Machine-learning estimates, not calculations

1. Cmcm ScSi(010) on Pnma Sr2Si(010): ML-r²SCAN+rVV10 (remark: this method failed a lab check: work of separation) work of separation 1.2 J/m²